Estimates, from a fitted model

Columns: ML-estimated total thermal conductivity [W/mK]; ML-estimated point of fusion [kelvin]; ML-estimated highest phonon frequency [cm⁻¹]; ML-estimated Debye temperature Θ_D [kelvin]; ML-estimated Young's modulus [GPa]
Cu<sub>2</sub>Ru: 53, 1447, 254, 382, 190
ScFeSb: 6.6, 1662, 266, 321, 130
ZnGeSb<sub>2</sub>: 7.4, 770, 237, 259, 72
Sc<sub>2</sub>FeSe<sub>4</sub>: 2.55, 1604, 279, 261, 67
Hf<sub>3</sub>Se<sub>4</sub>Br: 2.60, 1792, 237, 200, 70
Sc<sub>20</sub>As<sub>13</sub>Se<sub>5</sub>S<sub>3</sub>: 16.9, 2194, 295, 373, 140
BaBiSO: 1.24, 1312, 527, 190, 57
KRbI2: 1.54, 861, 100, 115, 14
YMnSe<sub>3</sub>: 1.36, 1436, 234, 240, 66
ZnNiSi [F-43m]: 52, 1155, 341, 412, 150
RbPb<sub>2</sub>I<sub>5</sub>: 0.334, 708, 118, 102, 18
AgKTe: 1.03, 1091, 144, 172, 36
K<sub>0.88</sub>Ti<sub>1.1</sub>Fe<sub>2.9</sub>O<sub>8</sub>: 3.60, 1574, 805, 460, 120
ErAgS<sub>2</sub>: 1.10, 1483, 290, 223, 65
KCa2Se3: 2.95, 1534, 229, 241, 49
Cs3Dy2Br9: 0.477, 1085, 193, 129, 20